Surrogate-model predictions

formula	space group	case	functional	result
4H-SiC	P63mc	Al_Si substitution next to a Pd atom occupying a Si site	ML-estimated HSE06	energy released by the reaction Al_Si(-1) + Pd_Si(0) → Al_Si–Pd_Si(-1) 0.06 eV
β-Ga2O3	-	Ba_Ga-Sn_Ga complex	estimated HSE06	neutral-state association energy 3.34 eV
monoclinic ZrO2	-	As atom occupying an O site paired with a Te atom occupying an O site	surrogate HSE06	energy lowering upon pairing, As_O(+5) + Te_O(+2) → As_O–Te_O(+7) 0.16 eV
alpha-SnO	P4/nmm	nearest-neighbor pair of W at a Sn site and a F atom occupying an O site	ML-estimated HSE06	binding energy (positive if they attract) (between neutral defects) 0.08 eV
alpha-quartz SiO2	-	arsenic substituting for silicon paired with hafnium in place of one silicon atom	surrogate HSE06	charge-neutral pair binding energy 0.35 eV
monoclinic indium gallium zinc oxide	P2/m	complex formed by an interstitial vanadium atom and a Zn-site vacancy, ordered alloy phase	ML-HSE06	complex binding energy for Fermi energy at the valence band edge (positive means attraction) 1.27 eV
wurtzite AlN	P63mc	potassium at an aluminum site beside beryllium at an aluminum site	ML-estimated HSE06	energy released by the reaction Be_Al(0) + K_Al(0) → Be_Al–K_Al(0) 1.38 eV
monoclinic HfO2	-	complex of one Cr atom in an interstitial position and Be on the Hf sublattice at nearest-neighbour separation	estimated HSE06	neutral-state association energy 6.46 eV
zinc-blende BAs	-	Be_i defect paired with Re at a site normally held by B at nearest-neighbour distance	ML-estimated HSE06	binding energy (positive if they attract) (Re_B(+2) + Be_i(0) → Re_B–Be_i(+2)) 0.31 eV
cubic Y2O3	Ia-3	P_O-Si_Y complex	ML-estimated HSE06	binding energy evaluated at the conduction band's bottom 0.98 eV
rutile SnO2	-	substitutional Na on the Sn site paired with C at a site normally held by O at nearest-neighbour distance	ML-predicted HSE06	complex binding energy for total charge -1 3.55 eV
zinc-blende GaP	F-43m	Ta on Ga's site next to interstitial K	ML-estimated HSE06	binding energy for Ta_Ga(+2) + K_i(+1) → Ta_Ga–K_i(+3) -0.58 eV
zinc-blende GaAs	-	nearest-neighbour configuration of the Cu_i defect and a single Sn atom replacing Ga	surrogate HSE06	binding energy evaluated at the valence band's top -0.27 eV
zinc-blende InP	-	nearest-neighbor pair of a niobium atom occupying an indium site and chlorine at a phosphorus site	estimated HSE06	binding energy with pair and constituents neutral 0.72 eV
zircon (ZrSiO4)	-	first-neighbour pair formed by the Re-on-Zr substitution and Lu substituting for Si	estimated HSE06	binding energy (positive if they attract) (Lu_Si(-1) + Re_Zr(-1) → Lu_Si–Re_Zr(-2)) 0.17 eV
bixbyite Sc2O3	-	Y on Sc's site next to interstitial Cl	surrogate HSE06	binding energy (positive if they attract) (Y_Sc(0) + Cl_i(+1) → Y_Sc–Cl_i(+1)) 0.28 eV
HfZrO4	Pc	nearest-neighbor pair of Ti at a Hf site and a Sr atom occupying a Hf site, an ordered alloy	ML-predicted HSE06	energy released by the reaction Sr_Hf(0) + Ti_Hf(0) → Sr_Hf–Ti_Hf(0) 0.69 eV
molybdenite (MoS2)	P63/mmc	H_i defect paired with the Mg_Mo substitutional defect at nearest-neighbour distance	surrogate HSE06	complex binding energy, Mg_Mo(-2) + H_i(+1) → Mg_Mo–H_i(-1) 1.43 eV
In0.5Ga0.5As, with In and Ga in alternate (001) planes (the real alloy is mostly random)	-	one Li atom in place of a host Ga atom immediately neighbouring substitutional Mo on the Ga site	ML-HSE06	energy released by the reaction Li_Ga(-2) + Mo_Ga(+1) → Li_Ga–Mo_Ga(-1) 0.57 eV
cuprite Cu2O	-	interstitial H paired with a Na interstitial	estimated HSE06	binding energy of the neutral pair 1.39 eV
wurtzite GaN	-	O at an interstitial site directly beside the Zn_Ga substitutional defect	ML-estimated HSE06	reaction energy gain for Zn_Ga(-1) + O_i(-2) → Zn_Ga–O_i(-3) -0.94 eV
argutite (GeO2)	-	Fe on Ge's site next to Zr on Ge's site	ML-HSE06	complex binding energy for total charge +1 0.24 eV
theta-Al2O3	C2/m	Na on Al's site next to Si on O's site	ML-predicted HSE06	binding energy of the -3 complex -0.78 eV
wurtzite ZnO	-	extra Be atom between lattice sites paired with substitutional Al on the Zn site at nearest-neighbour distance	estimated HSE06	equilibrium binding energy at mid-gap -1.15 eV